ML-HSE06 on a learned potential's paths predicts that Li migration by the interstitial mechanism in LiHgSCl in Pmma (charge: 1, path: the easiest) has an activation barrier for hopping of 0.22 eV.
an ML model of an optimally tuned hybrid with spin-orbit coupling predicts that CaPbSe₂ in R3̄m, rhombohedral has a predicted band gap of 1.81 eV.
ML-r²SCAN+rVV10 with HSE06 band edges gives the Co(0001)/rhombohedral perovskite-type LaAlO₃(101̄0) interface an n-type barrier height of 1.91 eV.
ML-r²SCAN+rVV10 gives a-TaTiOxNy (Ta:Ti = 94:6, O:N = 63:37) (remark: a learned potential made the glass) an elastic modulus (E) of 134 GPa.
ML-DFT (PBEsol) gives MgTi₂Fe₅Sb₂ in P3m1, trigonal a compression modulus of 168 GPa.
ML-r²SCAN+rVV10 predicts that P-31m Ta2N(10-10) on R-3m RbPrSe2(10-14) (remark: this method failed a lab check) has a W_sep of 1.40 J/m².
ML-DFT (r2SCAN) predicts that the neutral point defect Vac(Al) in Ta₂W₆CoAl in P2/m, monoclinic (Al-rich conditions) has an E_f of 3.14 eV.
ML-DFT (r2SCAN) gives a dilute Cu solute in silver (Ag) in P6/mmm, hexagonal a solution enthalpy referenced to the pure solute element of 0.41 eV.
ML-DFT (r2SCAN) gives the Hg₂RuPtO₆ (101̄) surface in P2₁/c, monoclinic a surface energy per unit area of 1.01 J/m².
ML-r²SCAN with HSE06 band edges predicts that the point defect Li(Mg) in CuMg₂InS₄ in I4̄2m, tetragonal (growth conditions giving the lowest defect formation energy) (remark: further charges may be stable) has a formation energy for EF in the middle of the band gap of 0.27 eV.
ML-DFT (r2SCAN) gives CaLa₂O₄ in P6₃, hexagonal a direction-averaged coefficient of linear thermal expansion (CLTE) at 300 K of 10.7 ppm/°C.
ML-DFT (r2SCAN) predicts that Nb₄Mo₁₀U₇S₁₄ in P321, trigonal has a formation energy per atom of -1.05 eV per atom.
ML-DFT (r2SCAN) gives a dilute Ho solute in niobium (Nb) a solution enthalpy referenced to the pure solute element of 1.27 eV.
ML-DFT (r2SCAN) predicts that the (110) surface of NaSrMg2AlSnS7 in P-1 has an ionization energy of 5.64 eV.
ML-DFT (r2SCAN) predicts that LaY2Pt9 in R-3m has a predicted band gap of 0.00 eV.
ML-r²SCAN+rVV10 gives AgIn₂AsTe₂ in I4̄m2, tetragonal an average electron effective mass of 0.050 m_e.